| Crystal | Space group | Theory | Remark | Result |
|---|---|---|---|---|
| (NH4)2H2P2O6 | Pccn | ML-r2SCAN+rVV10 | - | estimated band-gap energy 5.78 eV |
| a-Y14.5Al14.9Hf12O39.9N18.8 | - | ML-r2SCAN+rVV10 | a learned potential made the glass | per-atom formation energy -2.91 eV/atom |